Estimated by a model fitted to DFT

CdCN<sub>2</sub> (11-20) [R-3m] with a ThP (100) [Fm-3m] overlayer; ML-estimated r2SCAN+rVV10 (remark: this method failed a lab check: work of separation); ideal work of separation: 1.1 J/m2
Fm-3m Co2MnSn(111) on Fm-3m TiN(100); ML-estimated r2SCAN+rVV10; ideal work of separation: 3.2 J/m2
Ag<sub>2</sub>ZnSnS<sub>4</sub> (001) [I-42m] with a ZrTe<sub>3</sub> (001) [P2<sub>1</sub>/m] overlayer; ML-estimated r2SCAN+rVV10 (remark: this method failed a lab check: work of separation); ideal work of separation: 0.5 J/m2
P63/mcm Ti5Si3(10-10) on Fm-3m ZrB12(110); ML-estimated r2SCAN+rVV10; ideal work of separation: 5.2 J/m2
Ca<sub>4</sub>Bi<sub>2</sub>O (001) [I4/mmm] with an InGaO<sub>3</sub> (0001) [P6<sub>3</sub>/mmc] overlayer; ML-estimated r2SCAN+rVV10; ideal work of separation: 1 J/m2
Sc(0001) on MgCO3(10−14) (calcite structure); ML-estimated r2SCAN+rVV10 (remark: this method failed a lab check: a work of adhesion's change between two substrates); ideal work of separation: 1 J/m2
P-3m1 BaMg2As2(0001) on Pm-3m Na3OCl(100); ML-estimated r2SCAN+rVV10; ideal work of separation: 1.2 J/m2
InTaO<sub>4</sub> (110) [P2/c] with a VH<sub>2</sub> (110) [Fm-3m] overlayer; ML-estimated r2SCAN+rVV10 (remark: this method failed a lab check: work of separation); ideal work of separation: 2 J/m2